formula, symmetry, system, theory, remark, result
Al5Au3Mg, "P4/nmm, no. 129", -, ML-r2SCAN meta-GGA, -, cohesive energy Ec 3.75 eV per atom
Sn3As2O8, "C2/c, no. 15", -, ML-r2SCAN+rVV10 shifted to the HSE06 gap, -, direct absorption coefficient at 589 nm 0.0 per μm
RuAl2(001) [Fddd]/NdNbO4(110) [C2/c] heterojunction, -, -, ML-r2SCAN+rVV10 with HSE06 band edges, 4f levels left out, CBO (RuAl2 relative to NdNbO4) -0.61 eV
Fr3BP2, "C2/c, no. 15", -, ML-r2SCAN+rVV10 and r2SCAN, -, conduction-band polaron mass 0.67 m0
MgLa2GeN4, "R-3m, no. 166", -, ML-r2SCAN+rVV10, -, elastic modulus 166 GPa
ZnRuY, "P-62m, no. 189", -, ML-r2SCAN meta-GGA, -, Debye sound velocity vD 2.44 km/s
BaAs2GeO8, "P-3, no. 147", at a temperature of 300 K, ML-r2SCAN meta-GGA, -, "anharmonic linewidth/frequency (heat-capacity-weighted, %) 2.68"
zircon-type gadolinium arsenate, -, -, ML-r2SCAN meta-GGA, -, pressure derivative of the band gap 39 meV/GPa
NbY3C4, "Pm, no. 6", -, ML-r2SCAN meta-GGA, -, Debye sound velocity vD 4.35 km/s
Ag4PtAu, Cmmm, -, ML-r2SCAN meta-GGA, -, estimated band gap with SOC 0.00 eV
Ni4Ga12Sr3Cl, "P-1, no. 2", -, ML-r2SCAN meta-GGA, -, dip reflectivity R_dip 53.7 %
Al3PtLa6, "P21/m, no. 11", -, ML-r2SCAN meta-GGA, -, estimated band gap with SOC 0.00 eV
GeSiNP, P3m1, -, ML-r2SCAN+rVV10 shifted to the HSE06 gap, -, maximum theoretical PV efficiency for a 0.5-micrometer-thick absorber (direct absorption only) 3.2 %
AlCa8, "I4/mmm, no. 139", -, ML-r2SCAN meta-GGA, -, ε2 at 0.5 eV excluding the intraband (Drude) term 71
YCoGa5, P4/mmm, -, ML-r2SCAN meta-GGA, -, "absorption cross section per particle volume (C_abs/V) for a small sphere immersed in water, 700 to 1350 nm 5.17 μm²/μm³"
Mg5CoZn4, P4/mmm, -, ML-r2SCAN meta-GGA, -, intensity reflection coefficient at 450 nm 76.0 %
SiS3, P21/c, -, ML-r2SCAN+rVV10, -, energy separation between the two highest valence bands 0.007 eV
ordered In0.25Ga0.75Sb, "P-43m, no. 215", -, ML-r2SCAN meta-GGA, -, polaron binding energy E_pol (electron) 0 meV
yttrium phosphate (YPO4), "I41/a, no. 88", -, ML-r2SCAN meta-GGA, -, electron effective mass in the ab plane 4.0 m0
ZrSc2Rb2Te6, "C2/m, no. 12", -, ML-r2SCAN+rVV10 shifted to the HSE06 gap, -, long-wavelength birefringence 0.47
Pt5Ga4Zn6Li25, "P6mm, no. 183", -, ML-r2SCAN meta-GGA, -, negative ratio of transverse to axial strain 0.249
In8As7Sb, F-43m, "(110) surface, from the bulk band edges", ML-HSE06 hybrid DFT, -, conduction band minimum below the vacuum level 4.83 eV
Ca2Ti2V3O10, Pnma, -, ML-HSE06 hybrid DFT, -, net magnetic moment μ 0.002 μB per atom
Sc4GaSiN2, P-6m2, -, ML-r2SCAN meta-GGA, -, αs (opaque sample) 45.5 %